# ML estimates for materials that may not exist (not calculations)

- non-crystalline Si0.83La0.17O1.059N0.57: ML-DFT-r2SCAN (remark: a learned potential made the glass) formation energy -2.33 eV/atom
- film of PtGe2 on diamond(001): ML-DFT-r2SCAN interface energy 4.11 J/m²
- 1L-MoSSe (S side down) in contact with Ti3C2Cl2: ML-r2SCAN+rVV10 with HSE06 band edges (remark: this method failed a lab check) electron barrier 0.31 eV
- K2TaO3 (P2/m): ML-DFT-r2SCAN hole mass 1.32 m_e
- tetragonal TlUF5 (I41/a, no. 88): ML-r2SCAN+U hole mass 29.2 m_e
- tetragonal Zn9Se8Cl2 (P42/nmc, no. 137): ML-r2SCAN+rVV10 electron effective mass 0.198 m_e
- TiO2(101) [I41/amd]/ZnO(11-20) [P63mc] interface: ML-r2SCAN+rVV10 with HSE06 band edges valence offset (film less substrate) -0.85 eV
- Cs3Bi2(AsO4)3 (Imm2), (010) surface: ML-DFT-r2SCAN surface energy 0.37 J/m2
- non-crystalline Ga9Se84S7: ML-r2SCAN+rVV10 (remark: a learned potential made the glass) density 4.16 g/cm³
- cubic Ca4Al6O13 (I-43m, no. 217), point defect Ca_i, under the most favorable growth conditions for the defect: ML-r2SCAN with HSE06 band edges (remark: further charges may be stable) formation energy with Fermi level in mid gap -1.38 eV
- HgAl4O7 (C2/c), (010) surface, from the bulk band edges: ML-DFT-r2SCAN ionization potential 7.33 eV
- AgSr3O8 (C2/m): ML-DFT-HSE06 electronic permittivity 4.31
- Ca3NH3 (Pm-3m), (111) surface: ML-r2SCAN+rVV10 surface energy 0.77 J/m2
- Ga2Se3(010) [Cc]/Si3N4(10-10) [P63/m] interface: ML-r2SCAN+rVV10 with HSE06 band edges valence offset (film less substrate) 1.04 eV
- monoclinic GaCu2NiAgS5 (P21/m, no. 11): ML-DFT-r2SCAN plasma frequency 1.87 eV
- rhombohedral LuBO3 (R-3c, no. 167): ML-r2SCAN and HSE06 static dielectric constant 10.9